{"compound": "cubic ZnTe (110) grown on tetragonal Zr3GeO8 (001)", "method": "ML-r²SCAN+rVV10 with HSE06 band edges", "valence band offset (film relative to the substrate) [eV]": 3.5}
{"compound": "a-Si0.62Ta0.25Al0.13O1.4N0.44", "method": "ML-HSE06 hybrid DFT", "remark": "a learned potential made the glass", "estimated energy gap including band tails [eV]": 3.6}
{"compound": "monoclinic Li2MgUS4", "space_group": "P2/m, No. 10", "method": "ML-HSE06 hybrid DFT", "estimated VBM–CBM gap [eV]": 2.2}
{"compound": "trigonal Y6Ge3S14", "space_group": "P3, No. 143", "system": "neutral Ge vacancy (V_{Ge}), Ge-rich growth conditions", "method": "ML-r2SCAN meta-GGA", "energy of formation [eV]": 0.1}